Predictions of a model fitted to DFT for materials that may not exist (not simulated directly)

We ran ML-hybrid DFT (HSE06) on sodium zirconium oxide (Na2Zr12O25) (P1, no. 1) and found that its ε(0) is 20. We ran ML-r2SCAN and r2SCAN+rVV10 on mercury calcium magnesium telluride (Hg2Ca2MgTe5) (P-1, no. 2) and found that its ε(0) is 18.